Estimated by a model fitted to DFT

Within ML-estimated HSE06, the V_O defect as a nearest neighbour of one C atom in place of a host Zr atom in monoclinic ZrO2 is found to have a binding energy (attraction positive) for C_Zr(-2) + v_O(0) → C_Zr–v_O(-2) of 1.73 eV.
Within ML-estimated HSE06, the As_Ga-V_Ga complex in β-Ga2O3 is found to have a charge-neutral pair binding energy of 4.48 eV.
A complex of I on the Si site and S on the C site in 4H-SiC was studied in estimated HSE06, where its complex binding energy, I_Si(+3) + S_C(+2) → I_Si–S_C(+5) equals -2.94 eV.
Within ML-predicted HSE06, the N_O-P_Zn complex in wurtzite ZnO is found to have a pair binding energy (N_O(-1) + P_Zn(+3) → N_O–P_Zn(+2)) of 2.59 eV.
Within estimated HSE06, interstitial H next to interstitial Na in bixbyite Y2O3 is found to have a binding energy (positive if they attract) (H_i(+1) + Na_i(+1) → H_i–Na_i(+2)) of -0.18 eV.
A vacant germanium site next to interstitial lithium in zinc-blende SiGe [F-43m] (an ordered alloy) was studied in estimated HSE06, where its stabilization energy of the pair in v_Ge(-3) + Li_i(+1) → v_Ge–Li_i(-2) equals 1.8 eV.
Within ML-HSE06, the nearest-neighbour pair of In substituting for Hf and the Na_Zr substitutional defect in Hf0.5Zr0.5O2 in hafnia's polar orthorhombic form, with Hf and Zr in alternate (001) planes is found to have a binding energy (positive if they attract) (In_Hf(-1) + Na_Zr(-3) → In_Hf–Na_Zr(-4)) of -0.35 eV.
A single I atom replacing O in the first coordination shell of F occupying one O site in monoclinic HfO2 was studied in estimated HSE06, where its Fermi-level-dependent binding energy at the conduction band's bottom equals 1.22 eV.
Within surrogate HSE06, a complex of Pd substituting for Si and the Ge-on-Si substitution at nearest-neighbour separation in diamond cubic Si [Fd-3m] is found to have a neutral binding energy of 0.1 eV.
Within ML-predicted HSE06, the Mg_Sn substitutional defect with one Ga atom in place of a host Sn atom as its nearest neighbour in tetragonal rutile SnO2 is found to have a E_B (neutral) of 1.05 eV.
Within estimated HSE06, the Ta-on-Ga substitution and the Mg_Ga substitutional defect side by side in InGaZnO4 [P2/m] (an ordered alloy) is found to have a stabilization energy of the pair in Mg_Ga(-1) + Ta_Ga(+2) → Mg_Ga–Ta_Ga(+1) of 0.87 eV.
Br at a site normally held by S in the first coordination shell of an empty S lattice site in 2H-MoS2 [P63/mmc] was studied in surrogate HSE06, where its binding energy of the complex formed via Br_S(+1) + v_S(0) → Br_S–v_S(+1) equals 0.03 eV.